Machine-learning estimates, not calculations

Crystal & Method & Remark & W_sep [J m⁻²] \\
\hline
KAuO₂ (010) with an Y₂C₃ (100) overlayer & ML-r2SCAN+rVV10 & this method failed a lab check: work of separation & 1.3 \\
TaB (111) with a ZrGe₂ (001) overlayer & ML-r2SCAN+rVV10 & - & 3.3 \\
I4/mmm MoSi2(001) on Fm-3m YSb(100) & ML-r2SCAN+rVV10 & - & 1.5 \\
Ir(111) on TaN-ended Ta2N(11−21) (ε-Fe2N structure) & ML-r2SCAN+rVV10 & this method has passed no lab check, and failed one on pairs that react & 5.3 \\